Estimated by a model fitted to DFT

When CaTi$_2$O$_4$ (001) deposited on Cu (110) is calculated with estimated r²SCAN+rVV10, the work of separation is 1.64 J/m². When Co$_2$MnGa (100) deposited on SrSnO$_3$ (101) is calculated with estimated r²SCAN+rVV10 (remark: this method failed a lab check: work of separation), the work of separation is 2.69 J/m². We ran estimated r²SCAN+rVV10 on V$_6$Si$_5$ (010) deposited on LaZn (100) and found that its work of separation is 3.18 J/m². When NiGe (001) deposited on TiSi$_2$ (021) [Cmcm] is calculated with estimated r²SCAN+rVV10, the work of separation is 2.7 J/m². We ran estimated r²SCAN+rVV10 on DyH$_2$ (110) deposited on K$_2$Se (111) (remark: this method failed a lab check: work of separation) and found that its work of separation is 0.43 J/m². We ran estimated r²SCAN+rVV10 on CuPd (110) on top of BaO-ended BaZrO$_3$ (001) (remark: this method failed a lab check: a work of adhesion's change between two substrates) and found that its work of separation is 1.04 J/m². When ZnAl$_2$O$_4$ (110) deposited on Sr$_2$Nb$_2$O$_7$ (010) is calculated with estimated r²SCAN+rVV10, the work of separation is 1.19 J/m². When Sr$_3$Ti$_2$O$_7$ (001) deposited on SnSe$_2$ (0001) is calculated with estimated r²SCAN+rVV10, the work of separation is 0.42 J/m². We ran estimated r²SCAN+rVV10 on Ti$_2$AlN (10$\bar{1}$0) deposited on MoB$_2$ (10$\bar{1}$1) and found that its work of separation is 2.87 J/m². When Tl (0001) on top of rutile-structured TiO$_2$ (101) is calculated with estimated r²SCAN+rVV10 (remark: this method failed a lab check: a work of adhesion's change between two substrates), the work of separation is 0.56 J/m². When Cu$_2$GeTe$_3$ (121) deposited on HfW$_2$ (111) is calculated with estimated r²SCAN+rVV10, the work of separation is 3.26 J/m². We ran estimated r²SCAN+rVV10 on RbSmO$_2$ (10$\bar{1}$1) deposited on LaVO$_4$ (010) and found that its work of separation is 1 J/m². When Na (111) deposited on ThSe (100) is calculated with estimated r²SCAN+rVV10, the work of separation is 0.37 J/m². We ran estimated r²SCAN+rVV10 on Ge (100) deposited on Rb$_2$S (111) and found that its work of separation is 0.47 J/m². When Ba (110) on top of LiCl (110) is calculated with estimated r²SCAN+rVV10 (remark: this method failed a lab check: a work of adhesion's change between two substrates), the work of separation is 0.48 J/m². When Fm-3m Pt(111) on P-3m1 MgCl2(0001) is calculated with estimated r²SCAN+rVV10 (remark: this method failed a lab check: work of separation), the work of separation is 0.37 J/m².